Formula, Symmetry, Case, Functional, Remark, Result
"SiO2/HfO2 (amorphous, oxide dipole layer with Mg/Th = 75/25)", -, -, ML-DFT (r2SCAN), a learned potential made the glass; this method failed a lab check; the HfO2 is largely crystalline, threshold shift -0.34 V
bismuth indium oxide BiInO3, "Cmc21, orthorhombic", -, ML-r²SCAN+rVV10, without LO-TO splitting, top optical phonon 609 cm-1
barium copper phosphide BaCu4P2, "R-3m, rhombohedral", -, ML-DFT (r2SCAN), -, mean linear thermal expansion at 300 K 17 ppm/K
Sc (0001) on fluorite-type CoSi2 (111), -, -, ML-r²SCAN+rVV10, this method failed a lab check, work of separation 4.2 J/m²
NdLuF6, Pmc21, -, ML-hybrid DFT (HSE06), 4f levels left out, estimated band gap 9.8 eV
MnZn2Co, Fm-3m, -, ML-DFT (r2SCAN), -, bulk modulus 129 GPa
calcium lead hydride Ca3PbH2, "P-1, triclinic", (010) facet, ML-DFT (r2SCAN), -, ionization energy 2.9 eV
platinum hafnium oxide Pt2HfO6, "P42/mnm, tetragonal", (110) facet, ML-r²SCAN+U, -, surface energy 1.5 J/m2
cubic LaPd3 (100) deposited on orthorhombic InGaN2 (010) [wurtzite (10-10)], -, -, ML-r²SCAN+rVV10 with HSE06 band edges, this method failed a lab check, electron barrier 0.2 eV
Zr6Co5Ge6Rh, "C2/m, monoclinic", -, ML-r²SCAN+rVV10, -, plasma frequency 1.9 eV
Ca3Si8P14, P21/c, Ge on P's site, ML-hybrid DFT (HSE06), further charges may be stable, transition level above valence band (0/-1) 0.2 eV
Zn(I3)2, "P21/c, monoclinic", -, ML-r²SCAN+rVV10, -, shear modulus 6 GPa